Approximate values: calculated results with some random noise added.

For zinc substituted for gallium or indium at the interface between In₀.₂₅Ga₀.₇₅N and the GaN(0001) substrate (impurity sheet density 2.85×10¹⁴ cm⁻²), we find the approximate r2SCAN meta-GGA relative energy (Ga site in bulk-like In₀.₂₅Ga₀.₇₅N vs. main interface site) to be about 0.0 eV.
In the approximate r2SCAN (VASP, on a learned potential's structure, cutoff ev: 450, mesh ang: 32, semicore: True) description of the O-doped W Σ5(310) GB (interstitial site 1), the energy of segregation per defect is about -3.44 eV.
According to approximate r2SCAN+rVV10 with HSE06 band edges, the conduction-band edge of the top layer above that of the bottom layer for a BiBrTe/GaSe van der Waals heterostructure equals -1.02 eV.
System: Ca incorporated on the Hf sublattice complexed with C incorporated on the O sublattice in monoclinic hafnium dioxide; functional: approximate r2SCAN meta-GGA; ΔE relative to the closest pair (lowest found, q = -4, d = 4.24 Å): about -0.70 eV.
Evaluating the ΔE relative to the closest pair (lowest found, q = 0, d = 4.54 Å) for Al on Ga's site next to P on N's site in wurtzite GaN (P63mc) with approximate r2SCAN meta-GGA gives about -0.23 eV.
Here the ideal work of separation with unrelaxed surfaces for the ReTi/a-HfO₂ interface (remark: a learned potential made the glass) is given by approximate r2SCAN meta-GGA as about 4.00 J m-2.
The predicted (0 0 1) in-plane migration barrier for Pd hopping between interstitial positions in lithium metatantalate (R3c, rhombohedral, rhombohedral, charge state 0) (remark: In r2SCAN a form with the displaced host atom further from the guest, or the host further rearranged, lies up to 0.4 eV below the lowest compact form), using approximate r2SCAN meta-GGA, is about 0.57 eV.
The entry for the TiN(001)/Sc₂O₃(110) interface (remark: this method failed a lab check: a work of adhesion's change between two substrates) records the approximate r2SCAN+rVV10 interfacial cleavage energy as 1.26 J m-2.
